These calculated values have been blurred a little, so none is exact.

Approximate r²SCAN segregation free energy at grain boundaries (ΔF_seg) for Re in the Au matrix (T = 400 K): -0.06 eV.
The approximate r²SCAN result for the segregation energy at the most favourable site of the Tl impurity in HCP Co at T = 400 K is about -0.8 eV.
For the W_sep for the hexagonal Re(0001)/pyrochlore Lu₂Sn₂O₇(110) interface (remark: this method failed a lab check: work of separation), the approximate r2SCAN+rVV10 value is 1.9 J/m^2.
We consider sample 18 of the Si/amorphous Ti₀.₅₀Si₀.₅₀ junction with Si replaced by S at site 3 of the film (neighbour shell of 2 Ti and 3 Si), for which the approximate r2SCAN (VASP, relaxed) energy of segregation from the bulk is -1.97 eV.
